Estimates, from a fitted model

Columns: ML-estimated Debye temperature [K]; ML-estimated energy of formation [eV/atom]; ML-estimated temperature of fusion [K]; ML-estimated total thermal conductivity [W/(m K)]
hafnium manganese germanide HfMn2Ge2: 363, -0.45, 1641, 4.9
MgGeP2: 400, -0.41, 1318, 21
neodymium zinc arsenide Nd6Zn23As: 302, -0.42, 1254, 14
H2In2Te2WO11: 283, -1.53, 1028, 1.3
SPtGe3: 270, -0.36, 1001, 10
nickel antimonide NiSb3: 239, -0.17, 947, 21
NiSbTe2: 210, -0.24, 974, 14
intermetallic NbTbTiV (Im-3m): 210, 0.01, 1458, 12
F-43m CdInCu0.97Cs0.03Se3: 195, -0.58, 1183, 1.5
palladium gold selenide PdAu2Se3: 159, -0.13, 916, 2.0
intermetallic Cu2Ga: 340, -0.10, 899, 100
Dy(BS2)3: 338, -0.97, 1206, 2.0
intermetallic TmHg3: 143, -0.42, 1078, 25
LaPrAl2ZnGe3: 324, -0.64, 1413, 12
intermetallic YAl9Cu3: 499, -0.29, 1275, 47
intermetallic Re0.7Mo0.3: 357, 0.03, 2656, 19
palladium barium selenide Pd5BaSe: 235, -0.56, 1479, 20
niobium hafnium arsenide Nb0.9Hf0.1As: 427, -0.76, 2081, 5.4
La6Eu2Zn3Cl2O14: 341, -3.20, 1998, 2.9
lutetium scandium telluride Lu7Sc2Te2: 204, -0.63, 1845, 8
intermetallic LiFe2: 389, 0.08, 1099, 23
Li0.2Na0.8Fe1.7As2: 242, -0.34, 1100, 2.6
praseodymium iridium germanide PrIr3Ge2: 332, -0.70, 2075, 19
Sm4Al0.98Si0.08Ge3.92Ru2: 288, -0.81, 1724, 2.6
cadmium rhodium antimonide CdRhSb: 247, -0.37, 1283, 20
yttrium palladium silicide YPd2Si: 279, -0.99, 1655, 9
ordered CeSi1.5Sn2.5: 249, -0.46, 1199, 20
intermetallic Fe5Co3Pd2 (Im-3m): 373, -0.09, 1584, 75
Cu0.45Ag0.5Sn0.01In0.99Te2: 175, -0.30, 994, 1.7
AgMn(SeO4)2: 278, -0.97, 829, 1.5
intermetallic KCaBi: 189, -0.81, 1247, 1.8
Cs2Cr3As3: 183, -0.40, 1296, 2.7